# Surrogate-model predictions for real and hypothetical materials

Task: estimate the ML-DFT-r2SCAN result for a (0001)-oriented surface of InSnC4 (P-3).
Answer: surface energy per unit area 0.1 J m⁻²